Surrogate-model predictions

crystal  theory  remark  work of separation W_sep [J m-2]
La(001)/monazite-structured LaPO4(001) interface  ML-predicted r2SCAN+rVV10  this method failed a lab check: a work of adhesion's change between two substrates  1.05
P63/mcm Hf5Al3N(10-10)/Pm-3m TaIr3(100)  ML-predicted r2SCAN+rVV10  -  5.81
Fm-3m Fe3Al(100) on P6422 TaSi2(0001)  ML-predicted r2SCAN+rVV10  -  4.49
Fm-3m Ag(110)/Cmcm ScGe(001)  ML-predicted r2SCAN+rVV10  -  1.65
Y(0001)/orthorhombic perovskite-structured CaTiO3(100) interface  ML-predicted r2SCAN+rVV10  this method failed a lab check: a work of adhesion's change between two substrates  2.25
Pm-3m ErMg(110)/I4/mcm Cr5B3(001)  ML-predicted r2SCAN+rVV10  -  3.77
Pnma PtSi(101)/Fd-3m Ge(110)  ML-predicted r2SCAN+rVV10  this method failed a lab check: work of separation  2.05
P213 CoSi(111)/I41/amd CaCrO4(110)  ML-predicted r2SCAN+rVV10  this method failed a lab check: work of separation  1.48
Im-3m Li(110)/P-31m Li2ZrF6(10-10)  ML-predicted r2SCAN+rVV10  this method failed a lab check: work of separation  0.42
Pm-3m YbIn(110)/C2/c GdNbO4(010)  ML-predicted r2SCAN+rVV10  this method failed a lab check: work of separation  1.07
Ca(001) on LiTaO3(10−10) (lithium niobate structure)  ML-predicted r2SCAN+rVV10  this method failed a lab check: a work of adhesion's change between two substrates  1.4
Pm-3m AuZn(110)/Fm-3m TaN(100)  ML-predicted r2SCAN+rVV10  -  2.06
P21/c La2SiO5(10-1)/P3121 GaAsO4(01-12)  ML-predicted r2SCAN+rVV10  -  1.02
Pm-3m HoMg(100) on Cmcm SrSn(010)  ML-predicted r2SCAN+rVV10  -  1.12
R32 Ni3Se2(10-11)/I-42m V3S(110)  ML-predicted r2SCAN+rVV10  -  2.13
P6/mmm MgB2(0001)/P63/mmc V2AlC(0001)  ML-predicted r2SCAN+rVV10  -  6.39
Ca(111) on LaB6(111) (calcium hexaboride structure)  ML-predicted r2SCAN+rVV10  this method has passed no lab check, and failed one on pairs that react  1.63
Fm-3m Al(111) on Cmcm CrB(010)  ML-predicted r2SCAN+rVV10  -  4.28
Pm-3m YAg(111)/R-3m Ti5Al2C3(0001)  ML-predicted r2SCAN+rVV10  -  2.96
P-6m2 GaSe(0001)/Cmc21 Rb2Se3(110)  ML-predicted r2SCAN+rVV10  -  0.23
Fm-3m Co2MnSi(110) on P4/mbm Ta3B2(100)  ML-predicted r2SCAN+rVV10  -  4.26
Fm-3m Co2MnSi(111)/Im-3m Ta(111)  ML-predicted r2SCAN+rVV10  -  4.91
I4/mmm NbGa3(001)/Pm-3m FeRh(100)  ML-predicted r2SCAN+rVV10  -  3.59
Fm-3m Ir(111)/P63/mmc Ru(10-11)  ML-predicted r2SCAN+rVV10  -  6.1